Estimated by a model fitted to DFT

Q: What does estimated r²SCAN+rVV10 give for the P6̄2m Pd₂Si(101̄0)/Pna2₁ ZnCl₂(100) interface (remark: this method failed a lab check: work of separation)?
A: The W_sep is 0.85 J/m^2.

Q: What does estimated r²SCAN+rVV10 give for P-6m2 WC(10-10) on P6/mmm LaGa2(10-11)?
A: The W_sep is 2.84 J/m^2.

Q: What does estimated r²SCAN+rVV10 give for the Fm3̄m Pt(100)/P4/nmm CuMnAs(100) interface?
A: The W_sep is 3.97 J/m^2.

Task: estimate the estimated r²SCAN+rVV10 result for the Cmcm ScSi(010)/Pnma CaTiO₃(001) interface (remark: this method failed a lab check: work of separation).
Answer: W_sep 1.41 J/m^2

Task: estimate the estimated r²SCAN+rVV10 result for the Cmc2₁ Ca₃Ti₂O₇(110)/Pmc2₁ InGaN₂(010) [wurtzite (10-10)] interface.
Answer: W_sep 1.42 J/m^2

Q: What does estimated r²SCAN+rVV10 give for the Pnma NiSi(111)/P4/mbm Mo₃B₂(100) interface?
A: The W_sep is 5.22 J/m^2.

Task: estimate the estimated r²SCAN+rVV10 result for the Cm AlGa₃N₄(010) [wurtzite (11-20)]/Cm ScAl₃N₄(010) [wurtzite (11-20)] interface.
Answer: W_sep 4.41 J/m^2

Task: estimate the estimated r²SCAN+rVV10 result for the Cmcm Pd₃S(111)/P6₃/mmc Ru(0001) interface.
Answer: W_sep 3.39 J/m^2

Q: What does estimated r²SCAN+rVV10 give for the Pm3̄m PdCu₃(100)/P2₁2₁2 Pd₇Se₄(100) interface?
A: The W_sep is 2.82 J/m^2.

Q: What does estimated r²SCAN+rVV10 give for the P6₃/mmc Tc(101̄0)/Pm3̄m MgPd(100) interface?
A: The W_sep is 3.5 J/m^2.

Q: What does estimated r²SCAN+rVV10 give for the Fddd BaAu₂P₄(001)/Pnma YF₃(010) interface?
A: The W_sep is 0.29 J/m^2.

Q: What does estimated r²SCAN+rVV10 give for the C2/m Ni₃Sn₄(001)/Fm3̄m Rh(100) interface?
A: The W_sep is 3.75 J/m^2.

Task: estimate the estimated r²SCAN+rVV10 result for the P6/mmm ZrB₂(0001)/Pm3̄m HoMg(100) interface.
Answer: W_sep 4.14 J/m^2

Task: estimate the estimated r²SCAN+rVV10 result for the R3̄m RbTmO₂(101̄4)/C2/m AlNbO₄(110) interface.
Answer: W_sep 1.28 J/m^2

Task: estimate the estimated r²SCAN+rVV10 result for the Fm3̄m Cu(111)/P3̄m1 SiTe₂(101̄0) interface.
Answer: W_sep 1.36 J/m^2

Task: estimate the estimated r²SCAN+rVV10 result for Cmc21 MoP2(010) on R-3c Cr2O3(10-11) (remark: this method failed a lab check: work of separation).
Answer: W_sep 1.46 J/m^2

Q: What does estimated r²SCAN+rVV10 give for I41/amd Mo2N(101) on I4/mmm Pt2Si(100)?
A: The W_sep is 4.34 J/m^2.

Q: What does estimated r²SCAN+rVV10 give for Bi(0001) on BeO(11−20) (wurtzite structure) (remark: this method failed a lab check: a work of adhesion's change between two substrates)?
A: The W_sep is 0.29 J/m^2.

Q: What does estimated r²SCAN+rVV10 give for the Fm3̄m MgSe(100)/Fm3̄m CaO(100) interface?
A: The W_sep is 0.56 J/m^2.

Q: What does estimated r²SCAN+rVV10 give for the Cmcm ScGe(010)/Pnma PtSi(100) interface?
A: The W_sep is 2.67 J/m^2.

Task: estimate the estimated r²SCAN+rVV10 result for the F4̄3m ScNiBi(100)/Fd3̄m Ge(100) interface.
Answer: W_sep 1.81 J/m^2

Q: What does estimated r²SCAN+rVV10 give for P42/mnm TaO2(101) on Cmcm FeAl6(001)?
A: The W_sep is 1.83 J/m^2.

Task: estimate the estimated r²SCAN+rVV10 result for the Cmce Ba₂PdF₆(100)/I4/mcm Ba₃TiS₅(001) interface.
Answer: W_sep 1.16 J/m^2

Task: estimate the estimated r²SCAN+rVV10 result for Fm-3m LuS(100) on Fm-3m LaMg3(111).
Answer: W_sep 1.28 J/m^2